Surrogate-model predictions

ML-estimated r2SCAN+rVV10 predicts that Pm-3m ScRh<sub>3</sub>(111) grown on Pnma Co<sub>2</sub>Si(001) has a work of separation per unit area of 4.31 J/m2.